# Approximate values from a learned model for possibly hypothetical materials

NbVNi (space group Amm2) by ML-r²SCAN => predicted band gap Eg 0.00 eV
Ni6Pd2Pt (space group #136) by ML-r²SCAN => predicted band gap Eg 0.00 eV
Ni6IrZn3 (space group #11) by ML-r²SCAN => predicted band gap Eg 0.00 eV
C14H15NO5 (space group #1) by ML-r²SCAN+rVV10 => predicted band gap Eg 2.80 eV
Na2Sc4Zn7AgSn5 (space group #187) by ML-r²SCAN => predicted band gap Eg 0.00 eV
LaBi3TeO8 (space group Cm) by ML-r²SCAN => predicted band gap Eg 2.11 eV
NaCu2SbSe4 (space group #121) by ML-r²SCAN+rVV10 => predicted band gap Eg 0.19 eV
Hf2Ta13Hg3 (space group #35) by ML-r²SCAN => predicted band gap Eg 0.00 eV
Zn2Ru(BN)6 (space group #44) by ML-r²SCAN => predicted band gap Eg 1.28 eV
Sc3Rh2Cu2 (space group #12) by ML-r²SCAN => predicted band gap Eg 0.00 eV
Hf4Zr3N (space group P1) by ML-r²SCAN => predicted band gap Eg 0.00 eV
Cs2OSbF8 (space group #119) by ML-r²SCAN+U => predicted band gap Eg 2.06 eV
La2SnBi6 (space group #12) by ML-r²SCAN+rVV10 => predicted band gap Eg 0.00 eV
NaBiMo2O6 (space group Fm-3m) by ML-r²SCAN => predicted band gap Eg 0.00 eV
Rb2Se2Te (space group Pmc21) by ML-r²SCAN => predicted band gap Eg 1.07 eV
Sb2Te2S (space group #166) by ML-r²SCAN+rVV10 => predicted band gap Eg 0.29 eV
Y2Pt3Ga (space group Pmc21) by ML-r²SCAN => predicted band gap Eg 0.00 eV
CuPtF6 (space group #225) by ML-r²SCAN+U => predicted band gap Eg 0.89 eV
Ta8Ti12Cr5In15 (space group C2/m) by ML-r²SCAN => predicted band gap Eg 0.00 eV
Mg3TiN3 (space group #194) by ML-r²SCAN => predicted band gap Eg 0.00 eV
KInCl4 (space group #63) by ML-r²SCAN => predicted band gap Eg 3.91 eV
LaScRe4B6 (space group #216) by ML-r²SCAN => predicted band gap Eg 0.00 eV
Ra2ScVO6 (space group #225) by ML-r²SCAN => predicted band gap Eg 1.50 eV
Mg3RuC4 (space group #71) by ML-r²SCAN => predicted band gap Eg 0.00 eV